Estimated by a model fitted to DFT

surrogate r2SCAN+rVV10 run on tetragonal MnF2 (100)/trigonal GaPO4 (0001) junction finished: work of separation (WoS) = 0.93 J/m²